Surrogate-model predictions

Task: estimate the ML-predicted HSE06 result for an arsenic atom occupying a carbon lattice site adjacent to a magnesium atom occupying a silicon lattice site in 4H-SiC [P6_3mc, hexagonal] (remark: shallow levels aren't counted).
Answer: (0/1+) thermodynamic transition level above the valence band edge 0.51 eV

Q: What does ML-predicted HSE06 give for a calcium atom occupying a zirconium lattice site adjacent to a cadmium atom occupying a zirconium lattice site in zircon-type ZrSiO4 (remark: shallow levels aren't counted)?
A: The (2-/1-) thermodynamic transition level above the valence band edge is 1.21 eV.

Task: estimate the ML-predicted HSE06 result for C on Si's site next to Na on Ge's site in zinc-blende SiGe [F-43m] (an ordered alloy) (remark: shallow levels aren't counted).
Answer: (2-/1-) thermodynamic transition level above the valence band edge 0.79 eV

Q: What does ML-predicted HSE06 give for a niobium atom occupying a hafnium lattice site adjacent to a nickel atom occupying a hafnium lattice site in monoclinic HfO2 [P2_1/c, monoclinic] (remark: shallow levels aren't counted)?
A: The (0/1+) thermodynamic transition level above the valence band edge is 1.31 eV.

Task: estimate the ML-predicted HSE06 result for La on Zr's site next to Zr on O's site in monoclinic ZrO2 [P21/c] (remark: shallow levels aren't counted).
Answer: (1+/3+) thermodynamic transition level above the valence band edge 3.25 eV

Q: What does surrogate HSE06 give for substitutional nitrogen adjacent to an interstitial iron atom in c-Si (remark: shallow levels aren't counted)?
A: The acceptor ionization energy (1-/0) is 1.1 eV.

Task: estimate the ML-estimated HSE06 result for an yttrium atom occupying an aluminum lattice site adjacent to an interstitial sodium atom in theta-Al2O3 (remark: shallow levels aren't counted).
Answer: (1-/1+) thermodynamic transition level above the valence band edge 6.07 eV

Task: estimate the estimated HSE06 result for a missing oxygen atom adjacent to an interstitial carbon atom in zircon-type HfSiO4 (remark: shallow levels aren't counted).
Answer: (0/1+) thermodynamic transition level above the valence band edge 3.6 eV

Task: estimate the surrogate HSE06 result for a carbon atom occupying a germanium lattice site adjacent to an interstitial chromium atom in quartz-type GeO2 (remark: shallow levels aren't counted).
Answer: (0/1+) thermodynamic transition level above the valence band edge 3.99 eV

Task: estimate the ML-HSE06 result for a gallium atom occupying an oxygen lattice site adjacent to a phosphorus atom occupying an oxygen lattice site in tetragonal rutile SnO2 (remark: shallow levels aren't counted).
Answer: (4+/8+) thermodynamic transition level above the valence band edge 0.36 eV

Task: estimate the ML-predicted HSE06 result for an arsenic atom occupying an oxygen lattice site adjacent to an interstitial carbon atom in rutile TiO2 (remark: shallow levels aren't counted).
Answer: (7+/8+) thermodynamic transition level above the valence band edge 1.08 eV

Q: What does surrogate HSE06 give for a tin atom occupying a silicon lattice site adjacent to a titanium atom occupying a silicon lattice site in Si2N2O [Cmc2_1, orthorhombic] (remark: shallow levels aren't counted)?
A: The (2-/1-) thermodynamic transition level above the valence band edge is 5.26 eV.

Task: estimate the ML-predicted HSE06 result for an arsenic atom occupying a nitrogen lattice site adjacent to a magnesium atom occupying a boron lattice site in h-BN (remark: shallow levels aren't counted).
Answer: (0/1+) thermodynamic transition level above the valence band edge 2.31 eV

Task: estimate the ML-estimated HSE06 result for an yttrium atom occupying a silicon lattice site adjacent to a zirconium atom occupying a silicon lattice site in β-Si3N4 [P6_3/m, hexagonal] (remark: shallow levels aren't counted).
Answer: acceptor ionization energy (1-/0) 0.99 eV

Task: estimate the estimated HSE06 result for an iron atom occupying an aluminum lattice site adjacent to a molybdenum atom occupying an aluminum lattice site in wurtzite AlN [P6_3mc, hexagonal] (remark: shallow levels aren't counted).
Answer: (0/1+) thermodynamic transition level above the valence band edge 2.77 eV

Q: What does surrogate HSE06 give for a phosphorus atom occupying a nitrogen lattice site adjacent to a tantalum atom occupying a gallium lattice site in wurtzite GaN [P6_3mc, hexagonal] (remark: shallow levels aren't counted)?
A: The (0/1+) thermodynamic transition level above the valence band edge is 2.83 eV.